Estimates for ideal, clean interfaces

YB₆ (111)/PdHg (101)
functional: ML-estimated r²SCAN+rVV10
work of separation: 1.9 J/m²